{"formula": "Y2FeAlO6", "sg": "#14", "case": "at 300 kelvin", "xc": "ML-r²SCAN+U", "phonon thermal conductivity of the isotopically pure crystal [W/(m·K)]": 7.2}
{"formula": "SrYMgTaO6", "sg": "P-1", "case": "temperature: 300", "xc": "ML-r2SCAN meta-GGA", "average LTC at 300 K excluding isotope scattering, from r2SCAN Boltzmann transport calculations [W/(m·K)]": 3.5}
{"formula": "Na2Sr3P4", "sg": "#14", "case": "at 300 kelvin", "xc": "ML-r²SCAN+rVV10", "phonon thermal conductivity of the isotopically pure crystal [W/(m·K)]": 2.21}
{"formula": "AgCuAl2S4", "sg": "#82", "case": "at 300 kelvin", "xc": "ML-r²SCAN+rVV10", "phonon thermal conductivity of the isotopically pure crystal [W/(m·K)]": 2.19}
{"formula": "Gd3Y3Ga2O12", "sg": "#148", "case": "temperature: 300", "xc": "ML-r2SCAN meta-GGA", "average LTC at 300 K excluding isotope scattering, from r2SCAN Boltzmann transport calculations [W/(m·K)]": 4.4}
{"formula": "Ca3Al2Hf3O12", "sg": "#230", "case": "at 300 kelvin", "xc": "ML-r2SCAN meta-GGA", "phonon thermal conductivity of the isotopically pure crystal [W/(m·K)]": 3.5}
{"formula": "RbGe4PO4F6", "sg": "I-4", "case": "at 300 K", "xc": "ML-r2SCAN meta-GGA", "phonon thermal conductivity of the isotopically pure crystal [W/(m·K)]": 0.62}
{"formula": "AgGaSe2 (AGSe)", "sg": "#122", "case": "at 300 kelvin", "xc": "ML-r²SCAN+rVV10", "phonon thermal conductivity of the isotopically pure crystal [W/(m·K)]": 0.70}
{"formula": "P2Te2S9", "sg": "P21", "xc": "ML-r²SCAN+rVV10", "average LTC at 300 K excluding isotope scattering, from r2SCAN Boltzmann transport calculations [W/(m·K)]": 0.82}
{"formula": "Hf3Zn2Co2Pb3O16", "sg": "#164", "case": "at 300 kelvin", "xc": "ML-r2SCAN meta-GGA", "phonon thermal conductivity of the isotopically pure crystal [W/(m·K)]": 2.88}
{"formula": "SrMg3(TiO3)4", "sg": "#155", "case": "at 300 kelvin", "xc": "ML-r2SCAN meta-GGA", "phonon thermal conductivity of the isotopically pure crystal [W/(m·K)]": 4.0}
{"formula": "NaSrAsO4", "sg": "#62", "xc": "ML-r2SCAN meta-GGA", "average LTC at 300 K excluding isotope scattering, from r2SCAN Boltzmann transport calculations [W/(m·K)]": 2.61}